Machine-learning estimates for possibly hypothetical materials (not first-principles results)

Formula & Space group & Theory & Result \\
\hline
monoclinic Si$_{10}$H$_{16}$Cl$_{2}$Mo$_{2}$O$_{4}$ & P2$_{1}$/c & ML-r²SCAN+rVV10 & hole DOS mass m$_{dh}$ 6.3 m_0 \\
triclinic KScW$_{2}$O$_{8}$ (potassium scandium tungstate) & P$\bar{1}$ & ML-r2SCAN meta-GGA & C13 36 GPa \\